Calculated results with some random noise added

Formula  Space group  System  Method  Remark  Result
α-Al2O3  R-3c  complex of a C_O substitution and a vacant oxygen site  approximate HSE06  -  thermodynamic charge transition level (0/-1) from the valence band 4.84 eV
α-quartz SiO2  -  C on O's site next to Zr on Si's site  approximate HSE06  C_O–Zr_Si(+4) has rearranged away from the named sites; C_O–Zr_Si(+4) may not be converged; C_O–Zr_Si(+3) has rearranged away from the named sites; C_O–Zr_Si(+3) may not be converged; the host may rearrange around C_O–Zr_Si(+4); a lower state of C_O–Zr_Si(+4) may be missing  ε(+4/+3) referenced to the valence band edge 0.53 eV
HfZrO4  Pc  Ta on Hf's site next to a vacancy of O, an ordered alloy  approximate HSE06  -  ε(-1/-2) above the valence band maximum 4.68 eV
β-Ga2O3  -  Ca_Ga substitutional defect paired with Ti substituting for Ga at nearest-neighbour distance  approximate HSE06  -  equilibrium binding energy at mid-gap 0.38 eV
TiO2  P42/mnm  interstitial palladium diffusion, rutile, charge +2  approximate r2SCAN  -  migration barrier (along [0 0 1]) 0.98 eV
4H-SiC  -  extra F atom between lattice sites with a vacancy on the Si sublattice as its nearest neighbour  approximate HSE06  v_Si–F_i can rearrange into a lower defect; v_Si can rearrange into a lower defect  reaction energy gain for v_Si(-1) + F_i(-1) → v_Si–F_i(-2) 2.64 eV
monoclinic HfO2  -  C on O's site next to Mg on Hf's site  approximate HSE06  the host may rearrange around C_O–Mg_Hf(+4); C_O–Mg_Hf(+4) may not be converged  position of the +4/+2 level above the VBM 2.22 eV
2H-WSe2  P63/mmc  complex of a vacancy on the Se site and a missing Se atom  approximate HSE06  at or just beyond a band edge in HSE06  (-1/-2) level measured from the valence band maximum 1.56 eV
wurtzite GaN  P63mc  gallium vacancy beside magnesium at a gallium site  approximate HSE06  Mg_Ga–v_Ga(-4) may not be converged; Mg_Ga–v_Ga can rearrange into a lower defect  energy released by the reaction Mg_Ga(-1) + v_Ga(-3) → Mg_Ga–v_Ga(-4) -1.45 eV
HfSiO4  I41/amd  nearest-neighbour configuration of the Ti_Hf substitutional defect and P at a site normally held by Si  approximate HSE06  -  fixed-charge binding energy for P_Si(-1) + Ti_Hf(-1) → P_Si–Ti_Hf(-2) -0.01 eV
SiGe  F-43m, cubic  vanadium interstitial migration, ordered zinc-blende, 2+ charge state, unpaired electrons: 3  approximate DFT (r2SCAN)  -  migration barrier (in all three dimensions) 0.73 eV
silicon  -  Pt_Si-O_i complex  approximate HSE06  -  +1/0 ionization level above the VBM -0.31 eV
diamond-cubic Ge  Fd-3m  N at a site normally held by Ge as a nearest neighbour of substitutional In on the Ge site  approximate HSE06  -  binding energy with pair and constituents neutral 1.83 eV
cuprite Cu2O  -  Na on Cu's site next to interstitial H  approximate HSE06  -  pair binding energy for a Fermi level at mid-gap 0.38 eV
bulk 2H-MoS2  -  substitutional Ta on the Mo sublattice beside C at a S site  approximate HSE06  -  neutral complex dissociation energy -0.2 eV
bixbyite Y2O3  -  calcium at an yttrium site  approximate HSE06  the host may rearrange around Ca_Y(+1)  E_C − ε(+1/0) 5.42 eV
B1 MgO  -  nearest-neighbor pair of a missing oxygen atom and sodium on the magnesium site  approximate HSE06  -  Fermi-level-dependent binding energy at the conduction band's bottom 0.02 eV
monoclinic ZrO2  -  first-neighbour pair formed by one H atom in an interstitial position and substitutional La on the Zr site  approximate HSE06  the host may rearrange around La_Zr–H_i(+2)  ε(+2/+1) − E_V 0.73 eV
cubic Sc2O3  Ia-3  first-neighbour pair formed by the Sc monovacancy and the Al-on-Sc substitution  approximate HSE06  -  equilibrium binding energy at mid-gap -0.08 eV
zinc-blende AlAs  -  Br interstitial [+1]  approximate r2SCAN  -  energy barrier for diffusion (excluding formation) (in all three dimensions) 1 eV
C  -  Si(i) in charge state 0, diamond-cubic, unpaired electrons: 2  approximate HSE06  If the spin changes on the way, to 0 unpaired electrons, the barrier in r2SCAN could be as low as 4.75 eV; If the spin changes on the way, to 0 unpaired electrons, the barrier in HSE06 could be as low as 4.83 eV, or lower if opposite spins part  energy barrier for diffusion (excluding formation) (in all three dimensions) 6.71 eV
Si3N4  -  O interstitial with charge -2, β-phase  approximate r2SCAN  -  kinetic barrier to long-range diffusion (along [0 0 1]) 0.48 eV
zinc-blende CdTe  F-43m  Na on Cd's site next to a vacancy of Cd  approximate HSE06  -  transition level for 0/-1 relative to the VBM 0.18 eV
B4 ZnO  -  extra, interstitial Zn atom beside Cu substituting for Zn  approximate HSE06  -  charge-neutral pair binding energy 2.18 eV
rock-salt ZrN  -  C in interstitial configuration  approximate r2SCAN  -  long-range migration barrier (in all three dimensions) 2.04 eV
InGaZnO4  P2/m  W in place of one In atom beside N replacing an O atom, an ordered alloy  approximate HSE06  -  complex binding energy, N_O(0) + W_In(+2) → N_O–W_In(+2) 1.7 eV